Ca2BaH3I3 (Cc); ML-r2SCAN; estimated dE_g/d ln V 1.9 eV